Neural-network predictions for materials that may not exist (not first-principles results).

Task: estimate the ML-r²SCAN result for Ba₂InRhO₆ (C2/c, No. 15).
Answer: ∂E_g/∂p -4 meV/GPa

Q: What does ML-r²SCAN give for BaSr₂₆O₂₇ (Fm-3m, No. 225)?
A: The ∂E_g/∂p is -3 meV/GPa.